| Compound | Symmetry | Case | Theory | Result |
|---|---|---|---|---|
| Mg$_2$AuZn$_6$ | C2/m | neutral vacancy on the magnesium sublattice, Mg-rich | ML-DFT-r2SCAN | defect formation energy 0.96 eV |
| MgMnTi$_8$(PO$_4$)$_{12}$ | R$\bar{3}$ | - | ML-r²SCAN+U | estimated electronic band gap 2.77 eV |